Machine-learning estimates, not calculations

estimated hybrid DFT (HSE06) predicts that Sr_i diffusion in 4H-SiC [P63mc, no. 186] (q = +2) has a migration barrier of 2.25 eV.
ML-hybrid DFT (HSE06) predicts that W on Hf's site next to interstitial Li in monoclinic HfO2 [P21/c] has a binding energy (positive if they attract) (W_Hf(-3) + Li_i(0) → W_Hf–Li_i(-3)) of 1.21 eV.